Estimated by a model fitted to DFT

When P42/mnm MgTa2O6(100) on Fm-3m BaSe(100) is calculated with ML-predicted r2SCAN+rVV10, the work of separation is 0.7 J/m².
When W2C(101)/ScVO4(100) is calculated with ML-predicted r2SCAN+rVV10 (remark: this method failed a lab check: work of separation), the work of separation is 2.4 J/m².
When Na2Te(110)/tetragonal HfO2(100) is calculated with ML-predicted r2SCAN+rVV10, the work of separation is 1 J/m².
We ran ML-predicted r2SCAN+rVV10 on PtCoO2(01-12)/Ca3SnO(110) (remark: this method failed a lab check: work of separation) and found that its work of separation is 1.6 J/m².
When Pm-3m TbHg(100) on P4132 Ta3Al2C(100) is calculated with ML-predicted r2SCAN+rVV10, the work of separation is 3.6 J/m².
We ran ML-predicted r2SCAN+rVV10 on Ti2GaN(0001)/Al(110) and found that its work of separation is 3.7 J/m².
We ran ML-predicted r2SCAN+rVV10 on TiO(001)/Sr2Ge(010) (remark: this method failed a lab check: work of separation) and found that its work of separation is 1.5 J/m².
We ran ML-predicted r2SCAN+rVV10 on Pm-3m Sc3InN(100) on P63mc BeO(10-10) (remark: this method failed a lab check: work of separation) and found that its work of separation is 1.5 J/m².
We ran ML-predicted r2SCAN+rVV10 on the LiCl(110)–AgMg(110) interface (remark: this method failed a lab check: a work of adhesion's change between two substrates) and found that its work of separation is 0.4 J/m².
We ran ML-predicted r2SCAN+rVV10 on BaZrN2(001)/Li2Se(110) and found that its work of separation is 0.7 J/m².
We ran ML-predicted r2SCAN+rVV10 on AuSn4(110)/Ba3In2O6(001) (remark: this method failed a lab check: work of separation) and found that its work of separation is 0.9 J/m².
We ran ML-predicted r2SCAN+rVV10 on PrMg(110)/InN(11-20) (remark: this method failed a lab check: work of separation) and found that its work of separation is 2.4 J/m².
When PtSe2(0001)/NbPd3(112) is calculated with ML-predicted r2SCAN+rVV10, the work of separation is 1.6 J/m².
We ran ML-predicted r2SCAN+rVV10 on YGe3(010)/Ir3Si(110) and found that its work of separation is 5 J/m².
When CaF2(110)/BaMg2As2(0001) is calculated with ML-predicted r2SCAN+rVV10, the work of separation is 1 J/m².
We ran ML-predicted r2SCAN+rVV10 on Pt2Te3(0001)/Pd3Sn(100) and found that its work of separation is 1.9 J/m².
When Fm-3m ScSb(100) on P63/mcm Y5Si3(10-10) is calculated with ML-predicted r2SCAN+rVV10, the work of separation is 1.7 J/m².
When Hf5Ge3(10-11)/NbIr(100) is calculated with ML-predicted r2SCAN+rVV10, the work of separation is 4.9 J/m².
When the ScB2(10−11)–Bi(0001) interface is calculated with ML-predicted r2SCAN+rVV10 (remark: this method has passed no lab check, and failed one on pairs that react), the work of separation is 1.2 J/m².
We ran ML-predicted r2SCAN+rVV10 on LaMg2(100)/SrS2(112) (remark: this method failed a lab check: work of separation) and found that its work of separation is 2.1 J/m².
When the Mo-ended SrMoO3(001)–K(110) interface is calculated with ML-predicted r2SCAN+rVV10 (remark: this method has passed no lab check, and failed one on pairs that react), the work of separation is 0.8 J/m².
When Im-3m W(100) on R-3m RbDyO2(10-14) is calculated with ML-predicted r2SCAN+rVV10 (remark: this method failed a lab check: work of separation), the work of separation is 1.7 J/m².
We ran ML-predicted r2SCAN+rVV10 on BaF2(110)/c-BN(110) and found that its work of separation is 0.8 J/m².
We ran ML-predicted r2SCAN+rVV10 on BeTe(110)/BeF2(10-11) and found that its work of separation is 0.4 J/m².
When Pd3Te2(010)/KTaO3(110) is calculated with ML-predicted r2SCAN+rVV10 (remark: this method failed a lab check: work of separation), the work of separation is 0.9 J/m².
We ran ML-predicted r2SCAN+rVV10 on Bi(0001)/Fe(110) and found that its work of separation is 1.7 J/m².
When NiSi(001)/ScS(100) is calculated with ML-predicted r2SCAN+rVV10, the work of separation is 1.6 J/m².
When bcc W(110)/FeRh(111) is calculated with ML-predicted r2SCAN+rVV10, the work of separation is 4.8 J/m².
We ran ML-predicted r2SCAN+rVV10 on LaCd(111)/Ba3P2O8(0001) (remark: this method failed a lab check: work of separation) and found that its work of separation is 1 J/m².
We ran ML-predicted r2SCAN+rVV10 on Nb4N5(001)/HgCdTe2(100) [zincblende (110)] (remark: this method failed a lab check: work of separation) and found that its work of separation is 0.7 J/m².
When LiTl(110)/ZnAl2O4(110) is calculated with ML-predicted r2SCAN+rVV10 (remark: this method failed a lab check: work of separation), the work of separation is 1.2 J/m².
When CuSbS2(001)/Sr2ZnN2(001) is calculated with ML-predicted r2SCAN+rVV10, the work of separation is 0.9 J/m².